Approximate values from a learned model for known or invented materials (not simulated directly):

According to ML-HSE06 hybrid DFT, NaAuS₂ (P4/m, tetragonal) has an estimated energy gap of 1.9 eV.

According to ML-r2SCAN meta-GGA, Cs₃Rb₄TlSn₄F₂₄ (P3̄1c, trigonal) has a m_h of 15 m₀.